Estimates, from a fitted model

Table. ML-estimated Young's modulus [GPa].
Ba2Ge2Sn (P4/mbm, no. 127) 52
B2Pt0.33Ta0.67 430
Ca7Ga3P3 75
Pb0.9Ba0.1O1.968 108
DyNi2Pt2 175
O3ScTm 230
NaH4O2F 26.1
HfV1.94Sc0.06O7 79
C4CuInP4 12.8
I4/mmm Sm2BaAl2O7 241
Ce3Rh6Sb5 139
Nd5Fe2Bi6 73
Hf0.7Nb0.3B2 556
AlCo2 194
HfSc2O5 215
V0.92Ti0.08C0.88 432
Ge2V 252
Nb0.3V0.7Si 292
C6N 194
Ta0.19Ru0.81C 361
Ge7Mg3Mn2Nd6 111
AlH2O (P63/mmc, no. 194) 97
tellurium(II) iodide (TeI2) 19.4